Machine-learning estimates, not calculations

With ML-estimated r2SCAN+rVV10, we obtain for orthorhombic Mo$_2$C (111) with a hexagonal Zn (0001) overlayer a work of separation of 3.05 J/m².
Calculations on cubic YH$_2$ (111) with a cubic HoHg (100) overlayer with ML-estimated r2SCAN+rVV10 yield a work of separation of 1.68 J/m².
Calculations on Ir(001) on TaSi2(11−21) (C40 structure) with ML-estimated r2SCAN+rVV10 (remark: this method has passed no lab check, and failed one on pairs that react) yield a work of separation of 5.32 J/m².
With ML-estimated r2SCAN+rVV10, we obtain for P6/mmm MgB2(10-10) on Pm-3m ZrRh3(110) a work of separation of 5.29 J/m².
With ML-estimated r2SCAN+rVV10, we obtain for cubic Li (110) with a cubic Cu (110) overlayer a work of separation of 2.2 J/m².
Calculations on trigonal BaSb$_2$O$_6$ (11$\bar{2}$0) with a monoclinic CoGe (001) overlayer with ML-estimated r2SCAN+rVV10 (remark: this method failed a lab check: work of separation) yield a work of separation of 1.73 J/m².
Calculations on P4/mmm PdHg(110) on Pmmn Ag3Sn(001) with ML-estimated r2SCAN+rVV10 yield a work of separation of 1.72 J/m².
With ML-estimated r2SCAN+rVV10, we obtain for rhombohedral Ba$_3$Nb$_2$O$_8$ (0001) with an orthorhombic MgB$_7$ (001) overlayer a work of separation of 1.09 J/m².
With ML-estimated r2SCAN+rVV10, we obtain for P212121 GeF2(011) on P63mc BeO(11-20) a work of separation of 0.8 J/m².
With ML-estimated r2SCAN+rVV10, we obtain for P6/mmm MgB2(0001) on R-3m Bi(0001) a work of separation of 1.05 J/m².
Calculations on hexagonal InN (11$\bar{2}$0) with a trigonal Ag$_2$F (10$\bar{1}$0) overlayer with ML-estimated r2SCAN+rVV10 (remark: this method failed a lab check: work of separation) yield a work of separation of 1.66 J/m².
Calculations on Pnma NiSi(011) on Pna21 MgSiN2(100) with ML-estimated r2SCAN+rVV10 (remark: this method failed a lab check: work of separation) yield a work of separation of 2.8 J/m².
With ML-estimated r2SCAN+rVV10, we obtain for hexagonal Hf$_5$Ge$_3$ (10$\bar{1}$0) with a cubic Mo (100) overlayer a work of separation of 4.86 J/m².
Calculations on cubic Pt (111) with a cubic PaIr$_3$ (100) overlayer with ML-estimated r2SCAN+rVV10 yield a work of separation of 4.77 J/m².
Calculations on cubic AgCl (110) with a cubic PtP$_2$ (110) overlayer with ML-estimated r2SCAN+rVV10 yield a work of separation of 1.28 J/m².
Calculations on hexagonal TaB$_2$ (10$\bar{1}$1) with a cubic Ni (111) overlayer with ML-estimated r2SCAN+rVV10 yield a work of separation of 4.38 J/m².
Calculations on P63/mmc Nb2GaC(0001) on Fd-3m Ag2MoO4(111) with ML-estimated r2SCAN+rVV10 (remark: this method failed a lab check: work of separation) yield a work of separation of 2.31 J/m².
Calculations on cubic HoHg (111) with a cubic PdGa (111) overlayer with ML-estimated r2SCAN+rVV10 yield a work of separation of 3.09 J/m².
With ML-estimated r2SCAN+rVV10, we obtain for Cmcm BaZnOS(010) on P-3m1 SrMg2Sb2(0001) a work of separation of 0.55 J/m².
Calculations on cubic GaAs (111)B with a cubic Ta (111) overlayer with ML-estimated r2SCAN+rVV10 (remark: this method failed a lab check: work of separation) yield a work of separation of 3.62 J/m².
Calculations on P63/mmc Mg(10-11) on P-3m1 BaMg2P2(0001) with ML-estimated r2SCAN+rVV10 (remark: this method failed a lab check: work of separation) yield a work of separation of 0.76 J/m².
Calculations on tetragonal MnGa (001) with a cubic Pt (111) overlayer with ML-estimated r2SCAN+rVV10 yield a work of separation of 5.26 J/m².
With ML-estimated r2SCAN+rVV10, we obtain for orthorhombic NdRhO$_3$ (001) with a cubic NaCl (100) overlayer a work of separation of 0.57 J/m².
Calculations on Pm-3m TmAu(110) on P42/mnm GeO2(110) with ML-estimated r2SCAN+rVV10 (remark: this method failed a lab check: work of separation) yield a work of separation of 2.41 J/m².
With ML-estimated r2SCAN+rVV10, we obtain for Fm-3m Cs2PbCl6(100) on Fd-3m La2Sn2O7(100) a work of separation of 0.61 J/m².
Calculations on Cmcm ZrGe2(010) on Fm-3m BaO(100) with ML-estimated r2SCAN+rVV10 (remark: this method failed a lab check: work of separation) yield a work of separation of 1.86 J/m².
Calculations on orthorhombic HfTe$_5$ (010) with a hexagonal AlTi$_4$N$_3$ (0001) overlayer with ML-estimated r2SCAN+rVV10 yield a work of separation of 2.13 J/m².
Calculations on cubic YAg (110) with a cubic PdAs$_2$ (100) overlayer with ML-estimated r2SCAN+rVV10 yield a work of separation of 2.57 J/m².
Calculations on orthorhombic KO (010) with an orthorhombic PbCl$_2$ (100) overlayer with ML-estimated r2SCAN+rVV10 yield a work of separation of 0.27 J/m².
With ML-estimated r2SCAN+rVV10, we obtain for tetragonal GeO$_2$ (110) with a cubic Pd (111) overlayer (remark: this method failed a lab check: work of separation) a work of separation of 1.16 J/m².
Calculations on hexagonal YB$_2$ (10$\bar{1}$0) with a hexagonal AuSn (0001) overlayer with ML-estimated r2SCAN+rVV10 yield a work of separation of 2.98 J/m².
With ML-estimated r2SCAN+rVV10, we obtain for the Bi$_2$O$_3$ (010) (bismite type)–Ru (0001) interface (remark: this method failed a lab check: a work of adhesion's change between two substrates) a work of separation of 1.17 J/m².